None of the values below was calculated or measured; each is a machine-learned estimate of what the named method would yield. Some random noise has been added.

In the estimated r2SCAN+rVV10 description of a film of Ba(110) on TiC(110) (rock salt structure) with 7.6 atoms of Si per square nanometre at the interface (remark: this method has passed no lab check, and failed one on pairs that react), the relaxed work of separation (cost per unit area of detaching the film, with the impurity on the more favourable face) is 2.0 J/m2.
The estimated HSE06 functional places the defect-defect binding energy for the Ga vacancy with Bi on the Ga sublattice as its nearest neighbour in In0.5Ga0.5As, with In and Ga in alternate (001) planes (the real alloy is mostly random) (remark: all defects neutral) at 2.69 eV.
We consider the CuAu(101)/YB6(111) (calcium hexaboride structure) junction incorporating Ti at an areal density of 7.8 nm^-2 (remark: this method has passed no lab check, and failed one on pairs that react), for which the estimated r2SCAN+rVV10 relaxed separation work (lower of the values for leaving the impurity on the film or on the substrate) is 3.8 J/m².
For the defect-pair binding energy (all species neutral, positive for attraction) for the nearest-neighbour pair of Au on the Zn sublattice and a single Fe interstitial in wurtzite ZnO, the estimated HSE06 value is about 3.18 eV.
With estimated r2SCAN, the interfacial dopant segregation energy for a substitutional Zn atom sitting between the LaGa2 film and the Si(001) surface (remark: an idealized interface) is -1.7 eV.
Our estimated r2SCAN estimate of the interfacial segregation energy for substitutional S on the Ge site sitting between the Y3Si5 (AlB2 type with ordered vacancies) film and the Ge(001) surface (remark: an idealized interface) is about -4.2 eV.
Q: What is the estimated r2SCAN+rVV10 film-substrate work of separation (including relaxation, with the impurity remaining on the surface where it is more stable) for ZrC(110) (rock salt structure) coated with Mo(110), with Cl impurities at 8.0e14 cm⁻² at the boundary (remark: this method has passed no lab check, and failed one on pairs that react)? A: 1.1 J/m2.
The table lists the estimated HSE06 binding energy (separated minus paired, all defects neutral) for the Fe interstitial and one F atom in an interstitial position on neighbouring sites in germanium as 0.7 eV.
Within the estimated HSE06 approximation, the defect-defect binding energy for a single B atom replacing Ge immediately neighbouring Au on the Si sublattice in SiGe, ordered as zinc blende (the real alloy is random) (remark: all defects neutral) takes the value 0.5 eV.
System: a cluster of two S substituted next to a vacancy in Si with an interstitial Zr atom attached; functional: estimated HSE06; trap binding energy (last interstitial only, all species neutral, positive if trapped): 2.7 eV.
Checked the estimated r2SCAN+rVV10 relaxed interfacial work of separation for TiN(001) bonded to Ti-ended aluminium diboride-type TiB2(0001) with a sheet density of 9.5e14 S atoms per cm² in between (remark: this method has passed no lab check, and failed one on pairs that react) and got 1.3 J/m².
Based on estimated HSE06, the binding energy (energy released when two neutral defects form a neutral pair) for a pair of adjacent defects in germanium comprising interstitial vanadium and one Au atom in place of a host Ge atom is estimated at 1.9 eV.
Going by estimated HSE06, the binding energy (separated minus paired, all defects neutral) for a complex of substitutional Ba on the B site and a single Sr atom replacing B at nearest-neighbour separation in bulk hexagonal BN should be 2.4 eV.
Evaluating the pair binding energy (energy of the isolated neutral defects minus that of the neutral pair) for the V_N defect paired with one F atom in place of a host N atom at nearest-neighbour distance in BN (F-43m) with estimated HSE06 gives about 1.9 eV.
Estimated segregation energy (minimum dopant energy over interface sites minus its energy within the semiconductor) for a substitutional S atom at the junction of PtGe2 and Si(110) (remark: an idealized interface) (estimated r2SCAN): -2.7 eV.
The relaxed separation energy per unit area obtained with estimated r2SCAN+rVV10 for Al3Sc(111) on WSi2(001) (molybdenum disilicide structure) with Cl at 0.50 monolayer coverage trapped beneath the film (remark: this method has passed no lab check, and failed one on pairs that react) is about 0.5 J/m².
Estimated r2SCAN+rVV10 | the interface between CuZn(110) and N-ended TaN(0001) (tungsten carbide structure) containing Cl at a coverage of 0.38 ML (remark: this method has passed no lab check, and failed one on pairs that react) | separation energy per unit area (after relaxation, impurity kept on the side that minimizes the energy) | 0.9 J/m2
